To the reader: each result here is what a machine-learned model estimates the named functional would give, not a calculation or measurement. Some random noise has been added.

The ML-predicted hybrid DFT (HSE06) association energy for neutral defects (positive if bound) for the C_O–Mo_Ti center in antiferrodistortive strontium titanium oxide is 2.2 eV.
The ML-predicted hybrid DFT (HSE06) value of the vacancy-dopant cluster binding energy (amount by which the neutral cluster lies below all its isolated neutral parts) for a monovacancy with one In and two S substituted in its first shell in silicon-I is about 7.6 eV.
Method: ML-predicted DFT (r2SCAN); property: energy of segregation (dopant at the optimal interface site minus dopant in the semiconductor); structure: Sc (hcp) on SiGe (110) with substitutional Sb on the Si site at the interface (remark: an idealized interface); value: -1.8 eV.
For Sb (0001) bonded to Mo-terminated Mo3Si (001) with an amount of Zr equivalent to 1.17 ML in between (remark: not checked against measurements), the work of separation (relaxed separated slabs minus the joined interface, per unit area, with the impurity on its preferred side) expected from ML-predicted DFT (r2SCAN) is 2.6 J/m².
Going by ML-predicted hybrid DFT (HSE06), the complex binding energy (> 0 is attractive) for neutral pair from neutral constituents for a monovacancy paired with a substitutional vanadium atom in diamond cubic silicon (Fd-3m) should be 3.1 eV.
